Ti<sub>4</sub>C<sub>3</sub>N (space group C2/m, no. 12) by ML-r2SCAN => formation energy per atom -1.26 eV/atom
Zr2Np6Te2Se9S11 (space group C2/m) by ML-r2SCAN+rVV10 => formation energy per atom -1.41 eV/atom
Be2GeO4 (space group I-42d) by ML-r2SCAN => formation energy per atom -2.44 eV/atom
C<sub>8</sub>H<sub>16</sub>N<sub>2</sub>O<sub>6</sub> (space group P2<sub>1</sub>/c, no. 14) by ML-r2SCAN => formation energy per atom -0.51 eV/atom
Rb3AgOs2I3F9 (space group Cmcm) by ML-r2SCAN => formation energy per atom -1.87 eV/atom
CaMg(OH)<sub>4</sub>·H<sub>2</sub>O (space group P-1, no. 2) by ML-r2SCAN => formation energy per atom -1.70 eV/atom
Fe<sub>5</sub>C<sub>3</sub> (space group P4/mmm, no. 123) by ML-r2SCAN => formation energy per atom 0.25 eV/atom
Ba<sub>3</sub>Sc<sub>2</sub>ZrAs<sub>6</sub> (space group C2/m, no. 12) by ML-r2SCAN => formation energy per atom -1.32 eV/atom
LuFPb (space group F-43m, no. 216) by ML-r2SCAN => formation energy per atom -1.99 eV/atom
Sr<sub>3</sub>Ga<sub>2</sub>Cu<sub>6</sub>Sb<sub>4</sub> (space group Pm, no. 6) by ML-r2SCAN => formation energy per atom -0.48 eV/atom
MoB (space group P6<sub>3</sub>/mmc, no. 194) by ML-r2SCAN => formation energy per atom -0.39 eV/atom
TlK2Sb2Br9 (space group P-3m1) by ML-r2SCAN+rVV10 => formation energy per atom -1.07 eV/atom